{"compound": "rhombohedral Ca3MoO6", "space_group": "#148", "system": "(21-34) facet", "method": "ML-r²SCAN", "energy of filled surface states above the top of the valence band [eV]": 1.07}
{"compound": "monoclinic Ba2Sr4As18O33", "space_group": "#5", "method": "ML-r²SCAN", "high-frequency polarizability α_∞ [Å³ per formula unit]": 75}